ML estimates:

* MgCdTeS (space group I212121): ML-DFT (r2SCAN) r2SCAN electronic dielectric constant 5.44
* non-crystalline 39.8HfO$_{2}$·29.5SnO$_{2}$·13.6In$_{2}$O$_{3}$·17WO$_{3}$: ML-r²SCAN+rVV10 (remark: a learned potential made the glass) Young's modulus E 111 GPa
* BaCO3 (space group Cmcm): ML-DFT (r2SCAN) r2SCAN electronic dielectric constant 2.72
* NbAlRu2O7 (space group P21/c): ML-HSE06, on the structure from r²SCAN+U optical permittivity ε$_{opt}$ 7.42
* FeTeO$_{3}$ (space group #62): ML-r²SCAN+U enthalpy of formation -1.29 eV/atom
* interface of β-Al$_{0.5}$In$_{0.25}$Ga$_{1.25}$O$_{3}$ with β-AlGaO$_{3}$ grown on β-Al$_{0.75}$In$_{0.5}$Ga$_{0.75}$O$_{3}$($\bar{2}$01): an ML model of a dielectric-dependent hybrid with spin–orbit coupling (remark: this method failed a lab check) conduction band offset E$_{c}$(β-AlGaO$_{3}$) − E$_{c}$(β-Al$_{0.5}$In$_{0.25}$Ga$_{1.25}$O$_{3}$) 0.46 eV
* ScHf$_{4}$In$_{5}$ (space group #123): ML-DFT (r2SCAN) bulk modulus B$_{0}$ 98 GPa
* Hg$_{2}$GeF$_{6}$ (space group #160): ML-DFT (r2SCAN) static ε$_{r}$ 10.5
* Sn(100)–ML GaSe interface: ML-r²SCAN+rVV10 with HSE06 band edges (remark: this method failed a lab check) E$_{c}$ − E$_{F}$ at the interface 0.86 eV
* amorphous SiO$_{2}$/HfO$_{2}$ with a mixed-oxide dipole layer (75% Li, 25% Pb): ML-DFT (r2SCAN) (remark: a learned potential made the glass; this method failed a lab check; the HfO2 is largely crystalline) ΔV$_{T}$ -0.993 V
* non-crystalline 71ZrO$_{2}$·29Ta$_{2}$O$_{5}$: ML-r²SCAN+rVV10 (remark: a learned potential made the glass) density (d) 6.71 g/cm3
* Zr$_{14}$ZnGa$_{3}$Sb$_{4}$ (space group #129): ML-DFT (r2SCAN) predicted band gap 0.00 eV
* Al2Te2S (space group R-3m): ML-DFT (r2SCAN) r2SCAN electronic dielectric constant 7.67
* interface of Al$_{x}$Ga$_{1-x}$As (x = 0.5625) with MgS$_{0.8125}$Se$_{0.125}$Te$_{0.0625}$ grown on GaAs(001): ML-HSE06 with spin–orbit coupling (remark: this method failed a lab check) conduction band offset E$_{c}$(MgS$_{0.8125}$Se$_{0.125}$Te$_{0.0625}$) − E$_{c}$(Al$_{0.5625}$Ga$_{0.4375}$As) -0.04 eV
* non-crystalline 64In$_{2}$O$_{3}$·27Ga$_{2}$O$_{3}$·9Al$_{2}$O$_{3}$: ML-r²SCAN+rVV10 (remark: a learned potential made the glass) energy of formation ΔE$_{f}$ -1.96 eV/atom
* CuCl(100)/Ba$_{3}$As$_{14}$(010) heterointerface: ML-r²SCAN+rVV10 with HSE06 band edges valence band offset E$_{v}$(CuCl) − E$_{v}$(Ba$_{3}$As$_{14}$) -0.03 eV
* Sr4V4O11 (space group C2), (001) surface: ML-DFT (r2SCAN) ionization potential (IP) 2.70 eV
* HfN(100)–ML TiS$_{3}$ interface: ML-r²SCAN+rVV10 energy per unit area to separate the interface into unrelaxed slabs 3.55 J m⁻²
* Sr$_{4}$TeO$_{5}$ (space group #87): ML-hybrid DFT (HSE06) predicted band gap 1.28 eV
* Zn0.5Cd0.5Se/In0.3125Al0.5625Ga0.125As0.3125P0.6875 on InP(001): ML-HSE06 with spin–orbit coupling (remark: this method failed a lab check) conduction band offset E$_{c}$(In$_{0.3125}$Al$_{0.5625}$Ga$_{0.125}$As$_{0.3125}$P$_{0.6875}$) − E$_{c}$(Zn$_{0.5}$Cd$_{0.5}$Se) 0.45 eV
* CuAu(101) deposited on Hf-ended SrHfO$_{3}$(101): ML-r²SCAN+rVV10 with HSE06 band edges E$_{c}$ − E$_{F}$ at the interface 2.90 eV
* Na$_{2}$Mg$_{14}$Mn$_{2}$Ni$_{3}$O$_{22}$ (space group #8): ML-hybrid DFT (HSE06) optical permittivity ε$_{opt}$ 3.67
* V$_{6}$SnW (110) (space group #200): ML-DFT (r2SCAN) work function 4.08 eV
* Sr$_{2}$BeGe$_{2}$O$_{7}$ (space group #113): ML-DFT (r2SCAN) mean κ$_{lat}$ at 300 K with no phonon–isotope scattering (r2SCAN phonon BTE) 2.83 W/(m K)
* interface of β-AlGaO$_{3}$ with β-Al$_{0.75}$In$_{0.5}$Ga$_{0.75}$O$_{3}$ grown on β-AlGaO$_{3}$($\bar{2}$01): an ML model of a dielectric-dependent hybrid with spin–orbit coupling (remark: this method failed a lab check) conduction band offset E$_{c}$(β-Al$_{0.75}$In$_{0.5}$Ga$_{0.75}$O$_{3}$) − E$_{c}$(β-AlGaO$_{3}$) -0.80 eV
* Zn0.25Cd0.75Se/Zn0.3125Cd0.1875Mg0.5Se0.75Te0.25 on InP(001): ML-HSE06 with spin–orbit coupling (remark: this method failed a lab check) valence band offset E$_{v}$(Zn$_{0.25}$Cd$_{0.75}$Se) − E$_{v}$(Zn$_{0.3125}$Cd$_{0.1875}$Mg$_{0.5}$Se$_{0.75}$Te$_{0.25}$) -0.06 eV
* ZrTa$_{2}$N$_{3}$ (011) (space group #71): ML-DFT (r2SCAN) E$_{ad}$ of F using r²SCAN -2.59 eV
* crystalline W$_{3}$Lu on a-ZrO$_{2}$: ML-DFT (r2SCAN) (remark: a learned potential made the glass) work per unit area to separate the interface without relaxation 4.13 J m⁻²
* ordered GeTe$_{0.2}$Se$_{0.8}$ (space group #160): ML-r²SCAN+rVV10 enthalpy of formation -0.14 eV/atom
* CaSrIn2Se5 (space group Pca21): ML-DFT (r2SCAN) predicted band gap 1.45 eV
* interface of MgS with In$_{x}$Ga$_{1-x}$P (x = 0.375) grown on InP(001): ML-HSE06 with spin–orbit coupling (remark: this method failed a lab check) valence band offset E$_{v}$(MgS) − E$_{v}$(In$_{0.375}$Ga$_{0.625}$P) -1.95 eV
* non-crystalline 97.4ZnO·2.6Nb$_{2}$O$_{5}$: ML-r²SCAN+rVV10 (remark: a learned potential made the glass) density (d) 5.53 g/cm3